# Output of a DFT surrogate for known or invented materials (not simulated directly)

With ML-r²SCAN+rVV10 with HSE06 band edges, we obtain for a Pb(001)/KBr(001) stack an n-type barrier height of 2.53 eV.

Calculations on a Rh(111)/ScN(001) stack with ML-r²SCAN+rVV10 with HSE06 band edges yield an n-type barrier height of 0.10 eV.

With ML-r²SCAN+rVV10 with HSE06 band edges, we obtain for Ag(111) on BaF2(110) (fluorite structure) an n-type barrier height of 4.21 eV.

With ML-r²SCAN+rVV10 with HSE06 band edges, we obtain for a Ni(111)/BeAl₂O₄(101) stack an n-type barrier height of 4.72 eV.

Calculations on an In(101)/MgCO₃(10−14) stack with ML-r²SCAN+rVV10 with HSE06 band edges yield an n-type barrier height of 2.35 eV.

With ML-r²SCAN+rVV10 with HSE06 band edges, we obtain for a Bi(0001)/BaO-terminated BaZrO₃(001) stack an n-type barrier height of 2.84 eV.

With ML-r²SCAN+rVV10 with HSE06 band edges, we obtain for a Cu(001)/Sn-terminated SrSnO₃(010) stack an n-type barrier height of 0.92 eV.

Calculations on a Zn(0001)/corundum-type Al₂O₃(11−20) stack with ML-r²SCAN+rVV10 with HSE06 band edges yield an n-type barrier height of 2.57 eV.